- MgY₂NSe₂F [P2₁/m, No. 11]: ML-r2SCAN+rVV10 (remark: without LO-TO splitting) highest optical phonon frequency at Γ 632 cm⁻¹
- PtSr₂H₆ [Cmce, No. 64]: ML-r²SCAN (remark: without LO-TO splitting) highest optical phonon frequency at Γ 2018 cm⁻¹